ML-r²SCAN shifted to the HSE06 gap gives Ac2TiO5 (I4/m) an optical absorption edge at 10 μm⁻¹ (direct transitions only) of 5.52 eV.

ML-r²SCAN shifted to the HSE06 gap + SOC gives BiAlWO6 (P312) an optical absorption edge at 10 μm⁻¹ (direct transitions only) of 3.52 eV.